| crystal | space group | case | method | remark | result |
|---|---|---|---|---|---|
| P42/mnm SnO2(110) on F-43m BN(100) | - | - | ML-r²SCAN+rVV10 with HSE06 band edges | - | valence offset (film less substrate) -1.6 eV |
| KFeO2 | Pna2_1 | (210) slab | ML-r²SCAN | - | ionization potential 3.6 eV |
| SrNdGaO4 | P4/nmm | T = 300 K | ML-r²SCAN | - | isotopically pure lattice thermal conductivity 5 W/(m K) |
| ordered Mg0.5Cd0.5S | I-42d | vacancy on the S sublattice, growth conditions giving the lowest defect formation energy | ML-r²SCAN+rVV10 with HSE06 band edges | further charges may be stable | formation energy with Fermi level in mid gap 1.8 eV |
| BaGdAgSe2S | Cmcm | - | ML-r²SCAN+rVV10 | - | electron effective mass 0.7 m_e |
| largely disordered La3Hf deposited on HfO2 | - | - | ML-r²SCAN | a learned potential made the glass | unrelaxed work of separation 3.6 J/m² |
| amorphous 75SiO$_{2}$-25Ta$_{2}$O$_{5}$ (mol%) | - | - | ML-r²SCAN | a learned potential made the glass | predicted gap with tail states 4.1 eV |
| Ba2Mg6Sn3 | P-62m | - | ML-r²SCAN | - | shear modulus 24 GPa |
| AgZnLuSe3 | Cm | neutral Se vacancy, Se-rich | ML-r²SCAN+rVV10 | - | formation energy 2.4 eV |
| NiGa2B2O7 | R3 | (2-1-13) slab, from the bulk band edges | ML-HSE | - | ionization potential 8.5 eV |
| MgCd2S3 | Cmc2_1 | (010) slab, from the bulk band edges | ML-HSE | - | ionization potential 7.0 eV |
| TiHf2N3 | P-3m1 | - | ML-PBEsol + SOC | - | resistivity at 300 K 18 μΩ cm |
| BaAcBS4 | C2/m | (021) slab | ML-r²SCAN | - | surface energy 0.4 J/m2 |
| Ga0.8La0.2O1.29N0.14 deposited on GaN | - | - | ML-r²SCAN with hybrid band edges | a learned potential made the glass; this method failed a lab check | electron barrier 0.8 eV |
| GeVSe4 | P2/m | - | ML-r²SCAN+rVV10 | - | formation energy -0.5 eV/atom |
| glassy Al0.47Ta0.41B0.12O1.91 | - | - | ML-r²SCAN with HSE06's shift | a learned potential made the glass; this method failed a lab check | predicted Tauc gap 4.9 eV |